Q: What does ML-r2SCAN+rVV10 give for melt-quenched amorphous B0.712C0.288:H (34 at.% H, density 2.078 g/cm³) (remark: a learned potential made the glass)?
A: The formation energy is 0.2 eV/atom.

Q: What does ML-r2SCAN+rVV10 give for bilayer TlGaSe3 (remark: this method failed a lab check)?
A: The work of separation is 0.29 J/m².

Q: What does ML-r2SCAN meta-GGA give for HfZr2B6 [R-3m] (remark: without LO-TO splitting)?
A: The top optical phonon is 800 cm⁻¹.

Task: estimate the ML-r2SCAN meta-GGA result for ZnMo2O7 [C2].
Answer: mean electron mass 4 electron masses

Task: estimate the ML-r2SCAN meta-GGA result for ThCd11 [I41/amd].
Answer: energy of formation -0.1 eV per atom

Q: What does ML-r2SCAN meta-GGA give for Ba7Ti(BO3)6 [R-3] (at 300 K)?
A: The isotopically pure lattice thermal conductivity is 1.1 W/(m K).

Q: What does ML-r2SCAN meta-GGA give for Pt2Rh [I4/mmm, tetragonal]?
A: The shear modulus is 102 GPa.

Q: What does ML-r2SCAN+rVV10 give for MnTe3U2Y2 [Pm-3m, cubic]?
A: The estimated band gap is 0.0 eV.